# Values estimated by a neural network for materials that may not exist (not calculations)

With ML-r²SCAN, quasi-harmonic to first order, we obtain for Zr3BeN4 [P-3m1] a r2SCAN-calculated average linear thermal expansivity at T = 300 K of 7.7 10⁻⁶/K.
Calculations on bilayer HfTe2 with ML-r²SCAN+rVV10 (remark: this method failed a lab check) yield a separation energy per unit area of 0.310 J m-2.
With ML-DFT-r2SCAN, we obtain for a-(SiO2)0.8(SrO)0.2 (remark: a learned potential made the glass) a ΔEf of -3.00 eV/atom.
Calculations on Si3N4 (0001) (P63/m) covered by ScAlN2 (100) (Pmc21) [wurtzite (11-20)] with ML-r²SCAN+rVV10 (remark: this method failed a lab check) yield a work of separation per unit area of 3.48 J m-2.
With ML-r²SCAN+rVV10, we obtain for CdSc4BaS8 [Cmc21] an electron effective mass m* of 0.94 m_e.
With ML-DFT-r2SCAN, we obtain for Ir5Co6In3Sr6 [P4mm] a B0 of 53 GPa.
With ML-r²SCAN+rVV10, we obtain for amorphous Si73B27 at 2.021 g/cm³ (remark: a learned potential made the glass) a modulus of elasticity of 102 GPa.
Calculations on monolayer MoSi2N4 on Sb(01-12) with ML-r²SCAN+rVV10 yield an unrelaxed work of adhesion of 0.31 J m-2.
Calculations on Pa2PtKO7 [P-1] with ML-r²SCAN+U yield a formation energy of -2.86 eV/atom.
With ML-DFT-r2SCAN, we obtain for BaSbO2Cl [Cmcm] (at 300 K) an isotopically pure lattice thermal conductivity of 4.0 W/m-K.
With ML-DFT-r2SCAN, we obtain for BNb2O6 [R3] an estimated band gap Eg of 0.00 eV.
Calculations on the ZnTe/AlAs0.0625Sb0.9375 heterojunction, pseudomorphic on InP(001) with ML-HSE06+SOC (remark: this method failed a lab check) yield a valence band lineup (ZnTe measured from AlAs0.0625Sb0.9375) of -0.38 eV.